Neural-network predictions for real and hypothetical materials (not simulated directly).

Task: estimate the ML-DFT (r2SCAN) result for VTaO₃F₄ [Pm, No. 6].
Answer: ΔH_f -3.06 eV atom⁻¹

Q: What does ML-RPBE give for the (201) surface of Mn2Te7Au2Se [C2]?
A: The RPBE adsorption energy of H is 0.31 eV.

Q: What does ML-r2SCAN+rVV10 give for the SnCPH₃O₃ homobilayer (remark: this method failed a lab check)?
A: The ideal work of separation is 0.205 J m-2.

Q: What does ML-DFT (r2SCAN) give for Tc3Ba on amorphous Al2O3 with 7 O/nm² between them (remark: a learned potential made the glass; this method failed a lab check)?
A: The effective workfunction Φ_eff is 3.42 eV.

Q: What does ML-DFT (r2SCAN) give for amorphous Si50Al42La8 oxide (remark: a learned potential made the glass)?
A: The energy of formation is -3.06 eV atom⁻¹.

Task: estimate the ML-DFT (r2SCAN) result for LiCdBS3 [Cc].
Answer: clamped-ion permittivity ε_∞ computed with the r2SCAN functional 4.79

Q: What does ML-r2SCAN with HSE06's shift give for AlLaHfSiOxNy glass (Al:La:Hf:Si = 46:27:14:13, O:N = 93:7) (remark: a learned potential made the glass; this method failed a lab check)?
A: The estimated Tauc gap is 5.23 eV.

Q: What does ML-DFT (r2SCAN) give for the (112) surface of ZrNbSb [Pnma]?
A: The vacuum work function is 3.96 eV.

Task: estimate the ML-DFT (r2SCAN) result for the (20-23) surface of MgCdCu2SiS5 [P-3m1] (from the bulk band edges).
Answer: IP 5.07 eV

Q: What does ML-r2SCAN with HSE06 band edges give for the N-terminated diamond(110)–AuGa interface (remark: this method failed a lab check)?
A: The n-type Schottky barrier height is 2.24 eV.

Q: What does ML-HSE06 + SOC give for In0.8125Al0.1875As0.5P0.5/Zn0.125Mg0.875S0.875Se0.125 on InP(110) (remark: this method failed a lab check)?
A: The ΔE_c (second layer relative to the first layer) is 0.56 eV.

Task: estimate the ML-GW (G₀W₀@r2SCAN) result for Li3IrH6 [P-31m].
Answer: estimated E_gap 5.71 eV

Task: estimate the ML-DFT (r2SCAN) result for Zn4Pa2O9 [R32].
Answer: estimated E_gap 3.05 eV

Task: estimate the ML-r2SCAN+rVV10 result for InLi₅Te₃ [Pnma, No. 62].
Answer: ΔH_f -0.96 eV atom⁻¹

Task: estimate the ML-r2SCAN with HSE06 band edges result for Ga incorporated on the Si sublattice in ordered SrSi₀.₅Ge₀.₅As₂ [P1̄, No. 2] (remark: further charges may be stable).
Answer: E(0/1-) - E_VBM 0.05 eV

Task: estimate the ML-hybrid DFT (HSE06) result for Bi₅PS₆ [C2/m, No. 12].
Answer: high-frequency dielectric constant ε_∞ 16.2